Surrogate-model predictions

Task: estimate the ML-estimated r²SCAN+rVV10 result for a film of body-centered cubic K(111) on trigonal Ni2In3(01-11).
Answer: interfacial work of separation 1 J/m^2

Q: What does ML-estimated r²SCAN+rVV10 give for a film of monoclinic Al2O3(100) on tetragonal PbClF(001)?
A: The interfacial work of separation is 0.3 J/m^2.

Q: What does ML-estimated r²SCAN+rVV10 give for a film of tetragonal MoO2(100) on monoclinic Ta2Te3(20-1)?
A: The interfacial work of separation is 0.3 J/m^2.

Q: What does ML-estimated r²SCAN+rVV10 give for a film of monoclinic CuAl(11-2) on Mn5Si3-type Y5Si3(10-10)?
A: The interfacial work of separation is 2.9 J/m^2.

Q: What does ML-estimated r²SCAN+rVV10 give for a film of orthorhombic perovskite SrNbO3(100) on hexagonal Zr5Si3(10-10)?
A: The interfacial work of separation is 2.4 J/m^2.

Task: estimate the ML-estimated r²SCAN+rVV10 result for GaPO4(01−12) with a Cr(110) overlayer (remark: this method failed a lab check: a work of adhesion's change between two substrates).
Answer: interfacial work of separation 1.8 J/m^2

Task: estimate the ML-estimated r²SCAN+rVV10 result for R-3m Ti5Al2C3(0001) on Pmc21 AlGaN2(110) [wurtzite (10-10)] (remark: this method failed a lab check: work of separation).
Answer: interfacial work of separation 3.9 J/m^2

Q: What does ML-estimated r²SCAN+rVV10 give for a film of tetragonal TaMoN(001) on orthorhombic Na2PtO2(001) (remark: this method failed a lab check: work of separation)?
A: The interfacial work of separation is 1.1 J/m^2.

Task: estimate the ML-estimated r²SCAN+rVV10 result for a film of cubic NiAl(110) on tetragonal ZnSiAs2(110) (remark: this method failed a lab check: work of separation).
Answer: interfacial work of separation 1.5 J/m^2

Q: What does ML-estimated r²SCAN+rVV10 give for a film of orthorhombic Zr3AlN(001) on delafossite PtCoO2(0001)?
A: The interfacial work of separation is 6.2 J/m^2.

Task: estimate the ML-estimated r²SCAN+rVV10 result for a film of tetragonal Na2HgO2(110) on rhombohedral RbHoS2(11-20).
Answer: interfacial work of separation 0.5 J/m^2

Q: What does ML-estimated r²SCAN+rVV10 give for a film of WC-type ZrTe(11-20) on rhombohedral Bi4Se3(0001)?
A: The interfacial work of separation is 1.3 J/m^2.

Q: What does ML-estimated r²SCAN+rVV10 give for a film of orthorhombic CaAg(001) on C15 PrPt2(110)?
A: The interfacial work of separation is 2.3 J/m^2.

Task: estimate the ML-estimated r²SCAN+rVV10 result for a film of cubic HoTl(110) on cubic HfC(100).
Answer: interfacial work of separation 2 J/m^2

Q: What does ML-estimated r²SCAN+rVV10 give for a film of cubic FeNi3(100) on rhombohedral B(10-11) (remark: this method failed a lab check: work of separation)?
A: The interfacial work of separation is 4.7 J/m^2.

Task: estimate the ML-estimated r²SCAN+rVV10 result for a film of tetragonal CoPt(001) on cubic ZnGa2O4(100) (remark: this method failed a lab check: work of separation).
Answer: interfacial work of separation 3 J/m^2

Task: estimate the ML-estimated r²SCAN+rVV10 result for Fm-3m NdTe(100) on P-6m2 MoP(10-10).
Answer: interfacial work of separation 2 J/m^2

Task: estimate the ML-estimated r²SCAN+rVV10 result for a film of cubic K2O(111) on rhombohedral YI3(0001).
Answer: interfacial work of separation 0.2 J/m^2

Q: What does ML-estimated r²SCAN+rVV10 give for a film of hexagonal Ta4AlC3(0001) on tetragonal NbPd3(112)?
A: The interfacial work of separation is 4.6 J/m^2.

Q: What does ML-estimated r²SCAN+rVV10 give for a film of Chevrel-phase Mo3Te4(10-11) on cubic SrCl2(110) (remark: this method failed a lab check: work of separation)?
A: The interfacial work of separation is 0.4 J/m^2.

Q: What does ML-estimated r²SCAN+rVV10 give for Ta-terminated Ta2N(10−11) with a Pt(111) overlayer (remark: this method has passed no lab check, and failed one on pairs that react)?
A: The interfacial work of separation is 5.7 J/m^2.

Task: estimate the ML-estimated r²SCAN+rVV10 result for Fd-3m ZrW2(100) on C2/m NbSb2(001).
Answer: interfacial work of separation 3.9 J/m^2

Q: What does ML-estimated r²SCAN+rVV10 give for a film of cubic perovskite KMgH3(100) on orthorhombic PdS2(001)?
A: The interfacial work of separation is 0.3 J/m^2.

Task: estimate the ML-estimated r²SCAN+rVV10 result for a film of hexagonal VB2(10-12) on tetragonal La2O2Te(103) (remark: this method failed a lab check: work of separation).
Answer: interfacial work of separation 1.6 J/m^2